KMnSn3O8 in Cm, neutral O vacancy, O-rich
functional: ML-r2SCAN meta-GGA
defect formation energy: 3.47 eV

Sn3Ge2 in I41/amd, tetragonal, neutral vacancy on the Ge sublattice (V_Ge), Ge-rich
functional: ML-r2SCAN meta-GGA
defect formation energy: 1.49 eV

osmium disilicide (OsSi2) in Cmce, orthorhombic, neutral vacancy on the Si sublattice (V_Si), Si-rich
functional: ML-r2SCAN meta-GGA
defect formation energy: 3.10 eV

barium peroxide (BaO2) in I4/mmm, tetragonal, neutral vacancy on the O sublattice (V_O), O-rich
functional: ML-r²SCAN+rVV10
defect formation energy: 0.79 eV

Mg4CoPt3 in Pmmm, orthorhombic, neutral vacancy on the Pt sublattice (V_Pt), Pt-rich
functional: ML-r2SCAN meta-GGA
defect formation energy: 1.76 eV

Mn2Nb4Fe3SnW2 in P1, triclinic, neutral vacancy on the Fe sublattice (V_Fe), Fe-rich
functional: ML-r2SCAN meta-GGA
defect formation energy: 1.78 eV

Mg4RuO6 in R-3c, neutral O vacancy, O-rich
functional: ML-r2SCAN meta-GGA
defect formation energy: 4.62 eV

ScAl2Ge in P4/mmm, tetragonal, neutral vacancy on the Sc sublattice (V_Sc), Sc-rich
functional: ML-r2SCAN meta-GGA
defect formation energy: 1.92 eV

In2AlTe3 in C2/m, monoclinic, neutral vacancy on the Al sublattice (V_Al), Al-rich
functional: ML-r²SCAN+rVV10
defect formation energy: 1.95 eV

Zn2ZrO4 in Imma, neutral Zn vacancy, Zn-rich
functional: ML-r2SCAN meta-GGA
defect formation energy: 5.51 eV

Si2Tc2HgH6O9 in P-1, triclinic, neutral vacancy on the Tc sublattice (V_Tc), Tc-rich
functional: ML-r2SCAN meta-GGA
defect formation energy: 5.33 eV

Sr4Hf3ZrO12 in P-1, triclinic, neutral vacancy on the Zr sublattice (V_Zr), Zr-rich
functional: ML-r2SCAN meta-GGA
defect formation energy: 16.49 eV

Ca2CoHg2P3 in P63/mmc, hexagonal, neutral vacancy on the Co sublattice (V_Co), Co-rich
functional: ML-r2SCAN meta-GGA
defect formation energy: 0.65 eV

Hf7MgAl7Rh5 in Pbam, orthorhombic, neutral vacancy on the Al sublattice (V_Al), Al-rich
functional: ML-r2SCAN meta-GGA
defect formation energy: 2.64 eV

Ca2Mg5B4 in Fmmm, orthorhombic, neutral vacancy on the Mg sublattice (V_Mg), Mg-rich
functional: ML-r2SCAN meta-GGA
defect formation energy: 0.92 eV

Be31CrO32 in Cm, monoclinic, neutral vacancy on the Be sublattice (V_Be), Be-rich
functional: ML-r2SCAN meta-GGA
defect formation energy: 1.30 eV

Li2Sr4BiAsTe2 in Pmmn, neutral Te vacancy, Te-rich
functional: ML-r²SCAN+rVV10
defect formation energy: 4.67 eV

La3Ni2In7 in Cmmm, orthorhombic, neutral vacancy on the La sublattice (V_La), La-rich
functional: ML-r2SCAN meta-GGA
defect formation energy: 3.13 eV

SrHf5N7 in Cmcm, orthorhombic, neutral vacancy on the N sublattice (V_N), N-rich
functional: ML-r2SCAN meta-GGA
defect formation energy: 3.74 eV

C18H26N4O10S2 in P-1, neutral O vacancy, O-rich
functional: ML-r2SCAN meta-GGA
defect formation energy: 1.99 eV

SnSi2As3 in C2/m, neutral As vacancy, As-rich
functional: ML-r²SCAN+rVV10
defect formation energy: 2.20 eV

NbPd2Pt9 in P4/mmm, tetragonal, neutral vacancy on the Nb sublattice (V_Nb), Nb-rich
functional: ML-r2SCAN meta-GGA
defect formation energy: 3.82 eV

Y6NaSe5 in C2/m, neutral Na vacancy, Na-rich
functional: ML-r²SCAN+rVV10
defect formation energy: 0.62 eV

Be3CrSiHgTe5 in R-3m, rhombohedral, neutral vacancy on the Te sublattice (V_Te), Te-rich
functional: ML-r2SCAN meta-GGA
defect formation energy: 2.49 eV